ML-r²SCAN, quasi-harmonic to first order gives RbRh2As2 (I4/mmm) a r2SCAN-calculated average linear thermal expansivity at T = 300 K of 15.0 ppm/°C.
ML-r²SCAN, quasi-harmonic to first order gives Ti<sub>3</sub>Fe<sub>4</sub>Zn intermetallic (P4/mmm) a r2SCAN-calculated average linear thermal expansivity at T = 300 K of 10.6 ppm/°C.
ML-r²SCAN+U predicts that Sr<sub>6</sub>Al<sub>4</sub>FeCu<sub>3</sub>O<sub>18</sub> (R-3) has an orientation-averaged linear expansion coefficient α(300 K) of 10.8 ppm/°C.
ML-r²SCAN, quasi-harmonic to first order gives Sc3Re2GeB2 (I4cm) a r2SCAN-calculated average linear thermal expansivity at T = 300 K of 7.4 ppm/°C.
ML-r²SCAN, quasi-harmonic to first order gives Hf<sub>2</sub>Zr<sub>2</sub>TaNbPd<sub>2</sub> (Cm) a r2SCAN-calculated average linear thermal expansivity at T = 300 K of 7.6 ppm/°C.
ML-r²SCAN, quasi-harmonic to first order predicts that platinum zirconium oxide (Pt<sub>2</sub>ZrO<sub>6</sub>) (P-31m) has a r2SCAN-calculated average linear thermal expansivity at T = 300 K of 3.8 ppm/°C.
ML-r²SCAN, quasi-harmonic to first order gives hafnium titanium nitride (Hf<sub>4</sub>TiN<sub>6</sub>) (Cmcm) a r2SCAN-calculated average linear thermal expansivity at T = 300 K of 6.7 ppm/°C.
ML-r²SCAN, quasi-harmonic to first order predicts that rubidium potassium magnesium chloride (RbKMgCl<sub>4</sub>) (Pnma) has a r2SCAN-calculated average linear thermal expansivity at T = 300 K of 34.2 ppm/°C.
ML-DFT (r2SCAN) gives cobalt yttrium oxide (CoYO<sub>2</sub>) (P1) an orientation-averaged linear expansion coefficient α(300 K) of 6.1 ppm/°C.
ML-DFT (r2SCAN) gives silver plutonium oxide (Ag<sub>2</sub>PuO<sub>4</sub>) (P2/m) an orientation-averaged linear expansion coefficient α(300 K) of 10.5 ppm/°C.
ML-r²SCAN, quasi-harmonic to first order gives CrB2 (P6/mmm) a r2SCAN-calculated average linear thermal expansivity at T = 300 K of 6.5 ppm/°C.
ML-DFT (r2SCAN) gives calcium copper tin sulfide (CaCuSnS<sub>2</sub>) (P4/m) an orientation-averaged linear expansion coefficient α(300 K) of 18.4 ppm/°C.
ML-r²SCAN, quasi-harmonic to first order gives titanium beryllium boride (Ti<sub>8</sub>BeB<sub>15</sub>) (Imm2) a r2SCAN-calculated average linear thermal expansivity at T = 300 K of 5.3 ppm/°C.
ML-r²SCAN, quasi-harmonic to first order predicts that Li6SrO4 (Pmmn) has a r2SCAN-calculated average linear thermal expansivity at T = 300 K of 18.3 ppm/°C.
ML-r²SCAN, quasi-harmonic to first order predicts that strontium chromium tungsten nitride (Sr<sub>7</sub>CrW<sub>4</sub>N<sub>16</sub>) (Pm) has a r2SCAN-calculated average linear thermal expansivity at T = 300 K of 8.7 ppm/°C.
ML-DFT (r2SCAN) predicts that Al<sub>2</sub>Ga<sub>3</sub>Te<sub>15</sub>Au<sub>5</sub> (Pmmm) has an orientation-averaged linear expansion coefficient α(300 K) of 11.3 ppm/°C.